Estimated by a model fitted to DFT

Task: estimate the ML-predicted r2SCAN+rVV10 result for Ni₃C(112̄3) (R3̄c)/ZrW₂(100) (Fd3̄m).
Answer: work of separation 5.01 J/m2

Task: estimate the ML-predicted r2SCAN+rVV10 result for Pnma SnS(100) on P-3m1 MgBe2N2(0001).
Answer: work of separation 0.38 J/m2